Surrogate-model predictions

## wurtzite GaN, C on Ga's site next to Y on Ga's site
ML-HSE06 results
binding energy (positive if they attract) (C_Ga(+2) + Y_Ga(0) → C_Ga–Y_Ga(+2)): 0.79 eV